## monoclinic AcTaO₄ [#13]
ML-r²SCAN+rVV10 shifted to the HSE06 gap results
direct optical absorption onset E_onset at 1 μm⁻¹: 5.97 eV

## YAl3 [Pnma]
ML-r2SCAN results
reflectivity for light of wavelength 550 nm: 61.3 %

## orthorhombic SrGa₂O₄ [#40]
ML-r²SCAN shifted to the HSE06 gap results
direct optical absorption onset E_onset at 10 μm⁻¹: 5.50 eV

## tetragonal K₃ZnCl₅ [#140], T = 300 K
ML-r²SCAN+rVV10 results
lattice thermal diffusivity (D_lat): 0.386 mm²/s

## monoclinic Li₂HgPuCl₈ [#10], T = 300 K
ML-r²SCAN+rVV10 results
lattice contribution to the thermal conductivity: 0.87 W/(m·K)

## Cu2Tc6S2O9 [P21/m]
ML-r2SCAN results
wavelength of the dip in R(λ): 542 nm

## orthorhombic Rb₂YF₅ [#62]
ML-r2SCAN results
maximum ωLO(Γ): 461 cm⁻¹

## tetragonal BaIrZn₂Mg [#123]
ML-r2SCAN results
spectral width of the hyperbolic regime: 0.000 eV

## tetragonal Eu₂CrAgMo₄O₁₅ [#88]
ML-r²SCAN+U results
max. phonon frequency: 899 cm⁻¹

## orthorhombic Gd₂W₃O₁₂ [#60]
ML-r²SCAN+U and HSE06 results
intensity of the strongest infrared line: 3648 km/mol

## orthorhombic Ca₈MnNi₃ [#21]
ML-r2SCAN results
second-order elastic constant C12: 18 GPa

## tetragonal TaAs (001) on top of hexagonal Mg (0001)
ML-r²SCAN+rVV10 results
work function difference (TaAs minus Mg): 0.54 eV

## triclinic C₂₂H₂₈VN₆O₁₀S₂ [#2]
ML-r²SCAN+rVV10 results
separation between the lowest conduction band and the next one of the same spin: 0.15 eV

## tetragonal SrCa₇Hf₄Ir₄ [#123]
ML-r2SCAN results
product of electrical resistivity ρ and carrier mean free path λ: 30.7 ×10⁻¹⁶ Ω m²

## monoclinic La₆Sb₂PSe₃ [#12]
ML-r²SCAN+rVV10 results
average sound velocity: 2.78 km s⁻¹

## tetragonal Hg₂SnSiP₄ [#82]
ML-r2SCAN results
F_vib(600 K): -144 meV/atom

## Hf3Mg2Au4 [P-3m1]
ML-r2SCAN results
CIE L*: 78.1

## orthorhombic SrIn₂Se₄ [#70]
ML-r²SCAN+rVV10 results
mh* (∥ c): 1.13 m_e

## Ca2AgAu4In3 [P-4m2]
ML-r2SCAN results
Young's modulus (Y): 29.3 GPa

## rhombohedral Rb₂TiTl₂OsBr₈F₄ [#166]
ML-r²SCAN+rVV10 results
separation between the lowest conduction band and the next one of the same spin: 0.01 eV

## triclinic BiTaF₁₀ [#2]
ML-HSE06 results
optical refractive index: 1.517

## tetragonal Y₂Hf₂Cu₄Sn₃Ge₉ [#119]
ML-r2SCAN results
net magnetization: 0.014 T

## Nb3Ag9Zn2 [Immm]
ML-r2SCAN results
smallest intraband plasma frequency: 3.01 eV

## hexagonal Y₃Mg₃PtFeAu [#174]
ML-r2SCAN results
real permittivity ε′ at 633 nm: -6.6

## AgHgInSe3 [Cm]
ML-r²SCAN+rVV10 and r²SCAN results
intensity of the strongest infrared line: 215 km/mol

## tetragonal MgFeWO₄ [#91]
ML-r2SCAN results
magnetic moment per atom: 0.003 μB/atom

## face-centered cubic Pt (111) on top of cubic Cs₂GeF₆ (111)
ML-r²SCAN+rVV10 results
shortest interatomic distance across the interface: 3.18 Å

## triclinic W₅TcAs₁₂ [#2]
ML-r2SCAN results
root-mean-square Fermi velocity: 2.55 ×10⁵ m/s

## trigonal Ti₄FeB₁₆Ru₃ [#149]
ML-r2SCAN results
Im ε_inter at ħω = 0.5 eV: 66

## orthorhombic SrTb₂O₄ [#62]
ML-r2SCAN results
remark: 4f levels left out
estimated volume deformation potential of the minimum direct band gap: 0.81 eV

## KSrUBr6 [P-31c]
ML-r²SCAN+U shifted to the HSE06 gap results
birefringence at 589 nm: 0.0216

## LaTe/Si (111) interface
ML-r²SCAN with HSE06 band edges results
remark: this method failed a lab check
Schottky barrier height for holes: 0.58 eV